Estimates from a network trained on simulations for possibly hypothetical materials.

Q: What does ML-r²SCAN+rVV10 give for K6AuBr5 [C2/m]?
A: The bulk modulus is 18 GPa.

Q: What does ML-r2SCAN meta-GGA give for ZnRhNb2 [P4/mmm]?
A: The bulk modulus is 192 GPa.

Q: What does ML-r2SCAN meta-GGA give for Ga3AuCa [I4mm]?
A: The bulk modulus is 74 GPa.

Q: What does ML-r²SCAN+U give for CuCrF5 [P21/c]?
A: The bulk modulus is 54 GPa.

Task: estimate the ML-r2SCAN meta-GGA result for Ga2AuSbS4 [I-42m].
Answer: bulk modulus 50 GPa

Task: estimate the ML-r2SCAN meta-GGA result for Ni3Ga10Cd5Zn12 [P3m1].
Answer: bulk modulus 76 GPa

Q: What does ML-r2SCAN meta-GGA give for BeVTaO6 [P-31c]?
A: The bulk modulus is 201 GPa.

Task: estimate the ML-r2SCAN meta-GGA result for AlAu3Y4 [Pmm2].
Answer: bulk modulus 80 GPa

Task: estimate the ML-r²SCAN+U result for ZnPdO3 [R-3].
Answer: bulk modulus 181 GPa

Task: estimate the ML-r2SCAN meta-GGA result for CaPt5Si2 [Immm].
Answer: bulk modulus 169 GPa

Q: What does ML-r2SCAN meta-GGA give for IrRuSc4 [P4/mmm]?
A: The bulk modulus is 88 GPa.

Task: estimate the ML-r2SCAN meta-GGA result for Zr2TlC [Cmcm].
Answer: bulk modulus 127 GPa

Task: estimate the ML-r2SCAN meta-GGA result for Ga4Ca [I4/mmm].
Answer: bulk modulus 62 GPa

Task: estimate the ML-r2SCAN meta-GGA result for Si3AlN [Pm-3m].
Answer: bulk modulus 127 GPa

Task: estimate the ML-r²SCAN+rVV10 result for ordered Ba0.5Sr0.5V2F12 [P21].
Answer: bulk modulus 20 GPa

Q: What does ML-r2SCAN meta-GGA give for Al3CuIn4O12 [Im-3m]?
A: The bulk modulus is 211 GPa.